Machine-learning estimates, not calculations

Compound  Theory  Remark  Work of separation [J/m²]
Fm-3m Rh(110) on Cmc2_1 ZrGeTe4(010)  ML-r²SCAN+rVV10  this method failed a lab check: work of separation  1.81